Machine-learning estimates for known or invented materials

We ran ML-r2SCAN on NaNpSe$_{2}$ (sodium neptunium selenide) in P2$_{1}$/c and found that its transverse sound speed is 1.97 km/s. When TaOF3 in Aem2 (at 300 K) is calculated with ML-r2SCAN+rVV10, the tunnelling percent of conductivity is 8.5. We ran ML-r2SCAN on Mg$_{3}$Nb$_{4}$MoPt$_{2}$Rh$_{2}$ in R$\bar{3}$m and found that its width of hyperbolic range is 0.000 eV. We ran ML-r2SCAN+rVV10 on NiMg2Te2Se in Cmc21 and found that its predicted gap slope with log volume is 1.06 eV.